Estimates, from a fitted model

Each compound, then its ML-estimated θ_D [kelvin]
Sr₃LaAg₆, 173
K₂Mn₃P₃, 290
Sb₃Ru, 269
Na2ZnHfSe3O, 211
La₃Al₂Ni₂N₃, 319
LaNi₂As₀.₄Ge₁.₆, 312
GdSb₂, 211
Ta₄Zn₃BiO₁₂, 362
Ca₃Mn₄AgSb₄P, 249
Na₂V₂Sn₂O, 250
Hf₃Ni₅, 290
TiMnPt, 295
HfV₆Sn₆, 389
Mn₂Sb₀.₉Ge₀.₁, 252
Sr₂MnReO₆, 398
TlAs2, 152
Ce4P3, 260
LiSiPt₂, 264
Ge₂Mg₂NP₃, 438
Cd₂HfPt, 218
Mo₃Re₂Ge₃, 362
Fe₀.₅₁Rh₁.₄₉, 433
Bi2Ni, 158
La0.75Nd2.25Ni2B2O2.9, 370